According to ML-r2SCAN+rVV10 with HSE06 band edges, P63mc CuI(0001)A on Pnnm RuSb2(110), fit 2 has a valence offset (film less substrate) of -0.1 eV. At the ML-r2SCAN+rVV10 with HSE06 band edges level, KCl(110)/GaPO₄(0001), fit 2 shows a valence offset (film less substrate) of 0.7 eV. According to ML-r2SCAN+rVV10 with HSE06 band edges, cubic La₂O₃(110)/Ba₂ZnN₂(101) has a valence offset (film less substrate) of -2.4 eV. According to ML-r2SCAN+rVV10 with HSE06 band edges, Fdd2 Au2O3(110) on Fd-3m Si(100), fit 3 has a valence offset (film less substrate) of -1.1 eV. According to ML-r2SCAN+rVV10 with HSE06 band edges, Zn₂SnO₄(010) [spinel (110)]/ε-GaSe(0001) has a valence offset (film less substrate) of -0.8 eV. According to ML-r2SCAN+rVV10 with HSE06 band edges, Pmc21 InGaN2(010) [wurtzite (10-10)] on Fm-3m Tl2PtCl6(111) has a valence offset (film less substrate) of 1.3 eV. According to ML-r2SCAN+rVV10 with HSE06 band edges, La₂O₂Se(0001)/GeS(100) has a valence offset (film less substrate) of -0.8 eV. According to ML-r2SCAN+rVV10 with HSE06 band edges, R-3m Bi2Se3(0001) on P-4m2 Ga2AsP(001) [zincblende (100)] has a valence offset (film less substrate) of -1.0 eV. At the ML-r2SCAN+rVV10 with HSE06 band edges level, MgTe₂O₅(110)/MgF₂(100) shows a valence offset (film less substrate) of 4.8 eV. At the ML-r2SCAN+rVV10 with HSE06 band edges level, Mg₂NF(001)/SrCaSi(100) shows a valence offset (film less substrate) of -2.2 eV. At the ML-r2SCAN+rVV10 with HSE06 band edges level, MgBr₂(0001)/MgO(100), fit 2 shows a valence offset (film less substrate) of -1.7 eV. According to ML-r2SCAN+rVV10 with HSE06 band edges, F-43m AlAs(110) on Pm-3m BaSnO3(100) has a valence offset (film less substrate) of 2.4 eV.